ML-r2SCAN with HSE06 band edges gives ZrZn$_2$/CdTe (110) (remark: this method failed a lab check) an electron barrier of 0.04 eV.
ML-r2SCAN with HSE06 band edges predicts that Ti$_2$N/AlAs (001) (remark: this method failed a lab check) has an electron barrier of 0.87 eV.
ML-r2SCAN with HSE06 band edges predicts that YIn/Ga$_2$AsP (001) (remark: this method failed a lab check) has an electron barrier of 0.72 eV.
ML-r2SCAN with HSE06 band edges gives EuSi$_2$/AlGaN$_2$ (0001) (remark: this method failed a lab check) an electron barrier of 0.89 eV.
ML-r2SCAN with HSE06 band edges predicts that ErGa$_2$/GaN (000$\bar{1}$) (remark: this method failed a lab check; 4f levels left out) has an electron barrier of 0.69 eV.
ML-r2SCAN with HSE06 band edges predicts that HfB$_2$/diamond (100) (remark: this method failed a lab check) has an electron barrier of 4.14 eV.
ML-r2SCAN with HSE06 band edges gives ScB$_{12}$/O-terminated diamond (100) (remark: this method failed a lab check) an electron barrier of 3.31 eV.
ML-r2SCAN with HSE06 band edges predicts that Hf5Sn3 on GaAs(001) (remark: this method failed a lab check) has an electron barrier of 0.58 eV.
ML-r2SCAN with HSE06 band edges predicts that Gd$_3$Si$_5$/Ge (110) (remark: this method failed a lab check; 4f levels left out) has an electron barrier of 0.49 eV.
ML-r2SCAN with HSE06 band edges predicts that LaSn3 on InGaP2(001) (remark: this method failed a lab check) has an electron barrier of 0.64 eV.
ML-r2SCAN with HSE06 band edges predicts that MgAg/AlAs (110) (remark: this method failed a lab check) has an electron barrier of 0.91 eV.
ML-r2SCAN with HSE06 band edges gives HfSi$_2$/InAlAs$_2$ (110) (remark: this method failed a lab check) an electron barrier of 0.51 eV.
ML-r2SCAN with HSE06 band edges predicts that ErZn$_{12}$/Si (110) (remark: this method failed a lab check; 4f levels left out) has an electron barrier of 0.52 eV.
ML-r2SCAN with HSE06 band edges gives C$_{49}$-TiSi$_2$/β-Ga$_2$O$_3$ ($\bar{2}$01) (remark: this method failed a lab check) an electron barrier of -0.14 eV.
ML-r2SCAN with HSE06 band edges predicts that NiSi/β-Ga$_2$O$_3$ ($\bar{2}$01) (remark: this method failed a lab check) has an electron barrier of -0.04 eV.
ML-r2SCAN with HSE06 band edges predicts that YZn/Ge (111) (remark: this method failed a lab check) has an electron barrier of 0.38 eV.